{"formula": "Ca2Ni2Ge2N", "sg": "C2/m", "xc": "ML-DFT (r2SCAN)", "remark": "probably metallic, and in good metals electrons carry most of the heat", "κ_min [W m-1 K-1]": 0.9}
{"formula": "Gd2SiO4Se", "sg": "Pbcm", "xc": "ML-DFT (r2SCAN)", "κ_min [W m-1 K-1]": 1.1}